{"compound": "Sc4GeN2Bi", "space_group": "P-6m2", "method": "ML-r²SCAN", "smallest intraband plasma frequency [eV]": 1.8}